- Ba9Sr3As4P2N2 [P21212]: ML-r²SCAN+rVV10 hole mass 0.90 m_e
- Al6CrMoAs10 [Pnma]: ML-r2SCAN meta-GGA formation energy -0.36 eV/atom
- RaHfN2 [P4/nmm], Ra_Hf, in the growth that favours it most: ML-r²SCAN with HSE06 band edges (remark: further charges may be stable) formation energy with Fermi level in mid gap 3.31 eV
- Y2Mo3Ge4 [C2/m]: ML-r2SCAN meta-GGA bulk modulus 143 GPa
- BiIr2SbS2 [P21], Bi on S's site, in the growth that favours it most: ML-r²SCAN with HSE06 band edges (remark: further charges may be stable) formation energy with Fermi level in mid gap 1.15 eV
- KPaTiO5 [C2/c]: ML-HSE06 hybrid DFT estimated band gap 5.22 eV
- Mn8Ni10MoO24 [Imma]: ML-r²SCAN+U and HSE06 electronic permittivity 5.36
- Rb3Mn6CuO11 [P3m1]: ML-HSE06 hybrid DFT estimated band gap 1.98 eV